Exercise 4. Use the fact that the ML-estimated electrical resistivity ρ of EuB3Sb12Os4Rh7 is 190 μΩ cm.